Estimates for ideal, clean interfaces

When a film of Sr2Sn(001) (Pnma) on MnO2(101) (P42/mnm) is calculated with ML-r2SCAN+rVV10, the work of separation is 2.56 J/m².
We ran ML-r2SCAN+rVV10 on a film of Re(10-10) (P63/mmc) on La4O4Se3(100) (Amm2) (remark: this method failed a lab check: work of separation) and found that its work of separation is 1.3 J/m².
When Pbam PbZrO3(001) on I-4 ZnGa2Te4(001) is calculated with ML-r2SCAN+rVV10, the work of separation is 1.05 J/m².
When a film of NiB(111) (Cmcm) on LaPd3(100) (Pm-3m) is calculated with ML-r2SCAN+rVV10, the work of separation is 3.21 J/m².
We ran ML-r2SCAN+rVV10 on La(001) on RuB2(210) (ruthenium diboride structure) (remark: this method has passed no lab check, and failed one on pairs that react) and found that its work of separation is 3.07 J/m².
When a film of Zr3Te(100) (I-4) on NbN(10-10) (P-6m2) is calculated with ML-r2SCAN+rVV10, the work of separation is 2.8 J/m².
When a film of Ni(111) (Fm-3m) on CdSe(0001)A (P63mc) is calculated with ML-r2SCAN+rVV10 (remark: this method failed a lab check: work of separation), the work of separation is 1.7 J/m².
We ran ML-r2SCAN+rVV10 on a film of Nb(110) (Im-3m) on YAg(110) (Pm-3m) and found that its work of separation is 2.73 J/m².
When a film of YSi2(11-20) (P6/mmm) on LiRhO2(10-14) (R-3m) is calculated with ML-r2SCAN+rVV10 (remark: this method failed a lab check: work of separation), the work of separation is 2.17 J/m².
We ran ML-r2SCAN+rVV10 on Pa-3 MgSe2(110) on Fd-3m C(111) and found that its work of separation is 2.11 J/m².
We ran ML-r2SCAN+rVV10 on a film of PtIn2(111) (Fm-3m) on C(111) (Fd-3m) (remark: this method failed a lab check: work of separation) and found that its work of separation is 2.37 J/m².
When a film of MoC(11-20) (P-6m2) on TeO2(101) (P41212) is calculated with ML-r2SCAN+rVV10 (remark: this method failed a lab check: work of separation), the work of separation is 2.04 J/m².
When a film of Ta2C(0001) (P-3m1) on GeTe(111) (Fm-3m) is calculated with ML-r2SCAN+rVV10 (remark: this method failed a lab check: work of separation), the work of separation is 2.88 J/m².
We ran ML-r2SCAN+rVV10 on a film of ZrB2(10-11) (P6/mmm) on WB2(0001) (P63/mmc) and found that its work of separation is 4.77 J/m².
When a film of CuGaSe2(101) (I-42d) on Na2O(111) (Fm-3m) is calculated with ML-r2SCAN+rVV10, the work of separation is 0.4 J/m².
We ran ML-r2SCAN+rVV10 on Pmmn RuB2(110) on R3c ZnSnO3(11-20) (remark: this method failed a lab check: work of separation) and found that its work of separation is 2.41 J/m².
We ran ML-r2SCAN+rVV10 on a film of TaN(10-10) (P-62m) on TbHg(110) (Pm-3m) and found that its work of separation is 3.5 J/m².
When a film of W(110) (Im-3m) on TiSi2(021) (Cmcm) is calculated with ML-r2SCAN+rVV10, the work of separation is 4.32 J/m².
When a film of Ir2Si(010) (Pnma) on CaCN2(01-12) (R-3m) is calculated with ML-r2SCAN+rVV10 (remark: this method failed a lab check: work of separation), the work of separation is 1.01 J/m².
We ran ML-r2SCAN+rVV10 on a film of HoTl(110) (Pm-3m) on LiO(11-20) (P63/mmc) (remark: this method failed a lab check: work of separation) and found that its work of separation is 5.19 J/m².
When P-6m2 MoP(0001) on F-43m InAs(100) is calculated with ML-r2SCAN+rVV10 (remark: this method failed a lab check: work of separation), the work of separation is 3.5 J/m².
When a film of V2C(010) (Pbcn) on TiGa3(101) (I4/mmm) is calculated with ML-r2SCAN+rVV10, the work of separation is 4.14 J/m².
When P63/mcm Nb5N6(0001) on P42/mnm RuO2(101) is calculated with ML-r2SCAN+rVV10, the work of separation is 3.2 J/m².
When I4/mmm Y2BiO2(101) on Fm-3m ThN(100) is calculated with ML-r2SCAN+rVV10, the work of separation is 1.73 J/m².
We ran ML-r2SCAN+rVV10 on Fd-3m HfMo2(111) on I41/amd YSi2(001) and found that its work of separation is 4.35 J/m².
When a film of TiSi2(010) (Fddd) on Ni3P(101) (I-4) is calculated with ML-r2SCAN+rVV10, the work of separation is 3.56 J/m².
When Fm-3m VN(100) on Pnma CaH2(011) is calculated with ML-r2SCAN+rVV10 (remark: this method failed a lab check: work of separation), the work of separation is 1.58 J/m².
We ran ML-r2SCAN+rVV10 on a film of NbRu(101) (P4/mmm) on NbN(10-12) (P-6m2) and found that its work of separation is 4.14 J/m².
We ran ML-r2SCAN+rVV10 on a film of AgIn5Se8(001) (P-42m) on GeTe(100) (Fm-3m) and found that its work of separation is 0.43 J/m².
We ran ML-r2SCAN+rVV10 on a film of RbDyS2(11-20) (R-3m) on AlNbO4(001) (C2/m) and found that its work of separation is 0.6 J/m².
When P-6m2 NbN(10-10) on P42/mmc PtS(110) is calculated with ML-r2SCAN+rVV10 (remark: this method failed a lab check: work of separation), the work of separation is 1.34 J/m².
We ran ML-r2SCAN+rVV10 on a film of HfSi(110) (Pnma) on Ge(100) (Fd-3m) (remark: this method failed a lab check: work of separation) and found that its work of separation is 1.81 J/m².